Output of a DFT surrogate for real and hypothetical materials:

Within ML-r2SCAN+rVV10 with HSE06 band edges, a film of Rh(111) on monoclinic tungsten trioxide-structured WO3(001) is found to have an Ec − EF at the interface of 0.29 eV. Within ML-r2SCAN+rVV10 with HSE06 band edges, a film of Ni(001) on orthorhombic perovskite-structured LaGaO3(100) is found to have an Ec − EF at the interface of 2.03 eV. Within ML-r2SCAN+rVV10 with HSE06 band edges, Cu3Au(111) on C(111) (diamond structure) is found to have an Ec − EF at the interface of 3.81 eV. a film of Sb(0001) on monoclinic tungsten trioxide-structured WO3(010) was studied in ML-r2SCAN+rVV10 with HSE06 band edges, where its Ec − EF at the interface equals 0.17 eV. Within ML-r2SCAN+rVV10 with HSE06 band edges, CuPd(110) on Ta3N5(011) (pseudobrookite structure) is found to have an Ec − EF at the interface of 0.33 eV. Within ML-r2SCAN+rVV10 with HSE06 band edges, a film of Sc(0001) on ilmenite-structured MgTiO3(10−14) is found to have an Ec − EF at the interface of 0.67 eV. Within ML-r2SCAN+rVV10 with HSE06 band edges, V(110) on MgAl2O4(001) (spinel structure) is found to have an Ec − EF at the interface of 2.41 eV. Within ML-r2SCAN+rVV10 with HSE06 band edges, a film of Tl(0001) on rock salt-structured BaO(110) is found to have an Ec − EF at the interface of 0.67 eV. Ni(111) on KCl(001) (rock salt structure) was studied in ML-r2SCAN+rVV10 with HSE06 band edges, where its Ec − EF at the interface equals 2.65 eV. Within ML-r2SCAN+rVV10 with HSE06 band edges, a film of Ce(111) on cubic perovskite-structured KMgF3(110) is found to have an Ec − EF at the interface of 2.25 eV. Within ML-r2SCAN+rVV10 with HSE06 band edges, Tl(0001) on Zr-ended CaZrO3(010) (orthorhombic perovskite structure) is found to have an Ec − EF at the interface of 1.99 eV. Within ML-r2SCAN+rVV10 with HSE06 band edges, a film of Ta(110) on fluorite-structured SrF2(110) is found to have an Ec − EF at the interface of 2.50 eV. Within ML-r2SCAN+rVV10 with HSE06 band edges, a film of Sb(0001) on scheelite-structured CaMoO4(112) is found to have an Ec − EF at the interface of 0.79 eV. Within ML-r2SCAN+rVV10 with HSE06 band edges, a film of TiN(001) on fluorite-structured BaF2(111) is found to have an Ec − EF at the interface of 1.71 eV. Within ML-r2SCAN+rVV10 with HSE06 band edges, a film of Co(0001) on Zr-ended orthorhombic perovskite-structured SrZrO3(101) is found to have an Ec − EF at the interface of 2.15 eV. Within ML-r2SCAN+rVV10 with HSE06 band edges, a film of Pb(001) on wurtzite-structured ZnO(11−20) is found to have an Ec − EF at the interface of -0.06 eV. Within ML-r2SCAN+rVV10 with HSE06 band edges, a film of Fe(110) on In2O3(11−20) (corundum type) is found to have an Ec − EF at the interface of -0.68 eV. Within ML-r2SCAN+rVV10 with HSE06 band edges, a film of Ta(110) on wurtzite-structured ZnO(10−10) is found to have an Ec − EF at the interface of -0.27 eV. Within ML-r2SCAN+rVV10 with HSE06 band edges, a film of CoAl(110) on lithium metasilicate-structured Li2SiO3(100) is found to have an Ec − EF at the interface of 3.39 eV. Sn(100) on Sr-ended SrZrO3(010) (orthorhombic perovskite structure) was studied in ML-r2SCAN+rVV10 with HSE06 band edges, where its Ec − EF at the interface equals 1.60 eV. a film of Co(0001) on orthorhombic perovskite-structured LaScO3(001) was studied in ML-r2SCAN+rVV10 with HSE06 band edges, where its Ec − EF at the interface equals 2.25 eV. Within ML-r2SCAN+rVV10 with HSE06 band edges, a film of Nb(110) on olivine-structured BeAl2O4(101) is found to have an Ec − EF at the interface of 3.97 eV. a film of Rh(111) on lithiophosphate-structured Li3PO4(010) was studied in ML-r2SCAN+rVV10 with HSE06 band edges, where its Ec − EF at the interface equals 4.51 eV. Within ML-r2SCAN+rVV10 with HSE06 band edges, a film of Au(111) on lithiophosphate-structured Li3PO4(010) is found to have an Ec − EF at the interface of 5.16 eV. Within ML-r2SCAN+rVV10 with HSE06 band edges, a film of Ta(110) on lithium niobate-structured LiTaO3(11−20) is found to have an Ec − EF at the interface of 1.08 eV. a film of CuPd(110) on Ti-ended tetragonal perovskite-structured PbTiO3(100) was studied in ML-r2SCAN+rVV10 with HSE06 band edges, where its Ec − EF at the interface equals 1.11 eV. a film of NiAl(110) on Si-ended X1 oxyorthosilicate-structured La2SiO5(010) was studied in ML-r2SCAN+rVV10 with HSE06 band edges, where its Ec − EF at the interface equals 2.05 eV. Al3Sc(111) on MgF2(100) (rutile structure) was studied in ML-r2SCAN+rVV10 with HSE06 band edges, where its Ec − EF at the interface equals 2.34 eV. Cr(110) on TeO2(100) (paratellurite structure) was studied in ML-r2SCAN+rVV10 with HSE06 band edges, where its Ec − EF at the interface equals 1.84 eV. Within ML-r2SCAN+rVV10 with HSE06 band edges, a film of Na(110) on ilmenite-structured MgTiO3(10−14) is found to have an Ec − EF at the interface of 0.51 eV. Within ML-r2SCAN+rVV10 with HSE06 band edges, Ba(110) on LaAlO3(11−20) (rhombohedral perovskite structure) is found to have an Ec − EF at the interface of 0.69 eV.